Machine-learning estimates, not calculations

Within ML-estimated r2SCAN+rVV10, a cubic LiAlSi(110)/cubic InSb(110) stack is found to have a work of separation W_sep of 0.83 J m⁻². an orthorhombic BaZnF4(010)/cubic BN(110) stack was studied in ML-estimated r2SCAN+rVV10, where its work of separation W_sep equals 0.47 J m⁻². Within ML-estimated r2SCAN+rVV10, a trigonal Sc2C(0001)/hexagonal TlInS2(0001) stack (remark: this method failed a lab check: work of separation) is found to have a work of separation W_sep of 0.75 J m⁻². a hexagonal Zr5Al3C(10-10)/orthorhombic Ni2Si(101) stack was studied in ML-estimated r2SCAN+rVV10, where its work of separation W_sep equals 3.79 J m⁻².